Properties predicted by machine learning for materials that may not exist (not calculations)

compound & symmetry & functional & remark & result \\
\hline
Sr3Si & Cmcm, No. 63 & ML-r²SCAN & probably metallic, and in good metals electrons carry most of the heat & κL,min 0.357 W/(m K) \\
SnO4S & Ima2, No. 46 & ML-r²SCAN & - & C11 75 GPa \\
Al4GaNiSc & P4/mmm, No. 123 & ML-r²SCAN & - & interband ε2 at 5 eV 10.4 \\
Al3Ag2Mg4 & C2/m, No. 12 & ML-r²SCAN & - & C12 46 GPa \\